Approximate values: calculated results with some random noise added.

For a tin vacancy paired with a substitutional nitrogen impurity at the oxygen site (VSn–NO) in tetragonal SnO, we find the approximate DFT-HSE06 binding energy (positive if they attract) (between neutral defects) to be about -0.52 eV.
Within approximate DFT-HSE06, the binding energy (positive if they attract) (between neutral defects) for a substitutional indium impurity at the gallium site paired with a substitutional indium impurity at the gallium site (InGa–InGa) in GaN comes to 0.3 eV.
The binding energy (positive if they attract) (between neutral defects) that approximate DFT-HSE06 assigns to a substitutional phosphorus impurity at the nitrogen site paired with a substitutional calcium impurity at the gallium site (PN–CaGa) in GaN (remark: Ca_Ga–P_N can rearrange into a lower defect) is about 0.12 eV.
This section concerns fluorine in an interstitial position paired with a substitutional fluorine impurity at the nitrogen site (F_i–F_N) in GaN (remark: F_i can rearrange into a lower defect), whose binding energy (positive if they attract) (between neutral defects) in approximate DFT-HSE06 is 4.41 eV.
With approximate DFT-HSE06, the binding energy (positive if they attract) (between neutral defects) for Ge on Si's site next to a vacancy of N in β-Si3N4 (P63/m) is 1.42 eV.
The approximate DFT-HSE06 number for the binding energy (positive if they attract) (between neutral defects) of B on Ga's site next to interstitial Be in wurtzite GaN (P63mc) is about 1.72 eV.
The binding energy (positive if they attract) (between neutral defects) that approximate DFT-HSE06 assigns to an oxygen vacancy paired with a substitutional tin impurity at the hafnium site (VO–SnHf) in monoclinic HfO2 is about 1.80 eV.
Property: binding energy (positive if they attract) (between neutral defects); system: the oxygen self-interstitial paired with a substitutional zirconium impurity at the yttrium site (O_i–Zr_Y) in cubic Y2O3 (Ia-3); approximate DFT-HSE06 value: about 2.54 eV.
For reference, the approximate DFT-HSE06 binding energy (positive if they attract) (between neutral defects) for a substitutional phosphorus impurity at the selenium site paired with a substitutional phosphorus impurity at the selenium site (PSe–PSe) in 2H-WSe2 (remark: P_Se–P_Se(0) has its parts in two layers) is about -0.02 eV.
If approximate DFT-HSE06 is used for Cl on O's site next to La on Zr's site in monoclinic ZrO2 (P21/c), the resulting binding energy (positive if they attract) (between neutral defects) is about 4.8 eV.
